This document contains no calculations or measurements, only machine-learned estimates of what each named method would give. Some random noise has been added.

Surrogate r2SCAN+rVV10 | WC-ended W2C(110) (ζ-Fe2N structure) coated with Ca(001), with 1.3e15 atoms/cm² of P at the boundary (remark: this method has passed no lab check, and failed one on pairs that react) | relaxed work of adhesion | 2.1 J/m2
The relaxed interfacial work of separation obtained with surrogate r2SCAN+rVV10 for the Pt(001)/GaPO4(01-12) (berlinite structure) boundary decorated with 11.2 O atoms per square nanometre (remark: this method failed a lab check: a work of adhesion's change between two substrates) is about 0.3 J/m².
According to surrogate r2SCAN, the relaxed work of separation (cost per unit area of detaching the film, with the impurity on the more favourable face) for the Nb(110)-on-PtCoO2(01-12) (delafossite structure) interface carrying 13.8 atoms/nm² of B (remark: not checked against measurements) equals 2.07 J/m2.
For Al3Sc(111) on Zr-ended aluminium diboride-type ZrB2(0001) with B at a coverage of 0.44 ML between them (remark: this method has passed no lab check, and failed one on pairs that react), we find the surrogate r2SCAN+rVV10 impurity-modified work of separation to be about 3.37 J/m².
The surrogate r2SCAN+rVV10 relaxed adhesion energy (work per area to split the interface, minimized over which surface keeps the impurity) for Pt(001) in contact with KCl(110) (rock salt structure) across an interface containing P at a dose of 2.9e14 cm^-2 (remark: this method failed a lab check: a work of adhesion's change between two substrates) is 0.4 J/m².
